1. I-4 Ti3Ge(110) on a Pa-3 PtV2(110) substrate: ML-r2SCAN+rVV10 with HSE06 band edges (remark: this method failed a lab check) n-type Schottky barrier 0.83 eV
2. HgCa2 in I4/mmm, tetragonal: ML-r2SCAN+rVV10 shear modulus 16.1 GPa
3. LaMgZn2Al in I-4m2, tetragonal, (1 1 2) facet: an ML model of the study of adsorption in HSE06 (starting from r2SCAN's structures) sulfur adsorption energy calculated with the HSE06 hybrid functional -2.36 eV
4. CdNi/a-ZrO2: ML-r2SCAN (remark: a learned potential made the glass; this method failed a lab check) eWF 3.89 eV
5. a-(SiO2)0.77(MgO)0.23: ML-r2SCAN+rVV10 (remark: a learned potential made the glass) ρ 2.41 g/cc
6. Zr4Ge3Si in I-42d, tetragonal: ML-LDA bulk modulus 141 GPa
7. C14H8N2 in P21/c, monoclinic, (1 0 -2) facet: ML-RPBE RPBE adsorption energy of O 1.73 eV
8. CaMgSnO4 in P21/c, monoclinic: ML-r2SCAN bulk modulus 144 GPa
9. ZnO–In0.3125Al0.375Ga0.3125N heterointerface on a (0001) ZnO substrate: ML-HSE06 with spin–orbit coupling (remark: this method failed a lab check) conduction band lineup (In0.3125Al0.375Ga0.3125N measured from ZnO) -0.06 eV
10. Cu2CdSiTe2Se2 in C2, monoclinic: ML-r2SCAN+rVV10 shear modulus 24.6 GPa
11. CaZrO3–K0.5Ag0.5Ta0.25Nb0.75O3 heterointerface on a (001) KTaO3 substrate: an ML model of a dielectric-dependent hybrid with spin–orbit coupling (remark: this method failed a lab check) valence band lineup (CaZrO3 measured from K0.5Ag0.5Ta0.25Nb0.75O3) -0.77 eV
12. Pm-3m PdCu3(100) on a P63/mmc YCuO2(10-10) substrate: ML-r2SCAN+rVV10 with HSE06 band edges (remark: this method failed a lab check) n-type Schottky barrier 2.07 eV
13. 2L-Ti2PTe2: ML-r2SCAN+rVV10 (remark: this method failed a lab check) work of adhesion (W_ad) 0.371 J m⁻²
14. H16C12BrN6ClO4 in P21/c, monoclinic: ML-r2SCAN shear modulus 5.3 GPa
15. MnSc7 in I4/mmm, tetragonal, (1 1 6) facet: ML-r2SCAN work function φ 3.33 eV
16. NaTlZrS3 in Cmcm, orthorhombic: ML-HSE06 estimated band gap 1.73 eV
17. Ag2SO3 in P21/c, monoclinic, Ni incorporated on the Ag sublattice: ML-DD-RSH-CAM (remark: further charges may be stable) (0/-1) defect level above the top of the valence band 4.11 eV
18. Ca4Zn4IrRu3O16 in P312, trigonal: ML-HSE06 estimated band gap 1.30 eV
19. La2Pt6Al in R-3m, rhombohedral: ML-r2SCAN estimated band gap 0.00 eV
20. ScPtAu2 in Pmmn, orthorhombic: ML-r2SCAN ρ(300 K) 13.2 μΩ cm
21. Sr4Ac6Mg9Cu7 in P21/m, monoclinic: ML-PBEsol bulk modulus 33.1 GPa
22. Tl2PdAs4O8 in P-1, triclinic, (0 1 1) facet: ML-r2SCAN+rVV10 ionisation energy 5.33 eV
23. BaBiAsO6 in P312, trigonal, (10-10) facet: ML-r2SCAN+U ionisation energy 6.74 eV
24. amorphous As17Sb21Te62: an ML model of a learned potential ρ 5.85 g/cc